Properties predicted by machine learning for known or invented materials (not first-principles results):

Ti₃Ge₄Te₉S₃ (space group Pnma)
functional: ML-hybrid DFT (HSE06)
predicted band gap with spin-orbit coupling: 0.6 eV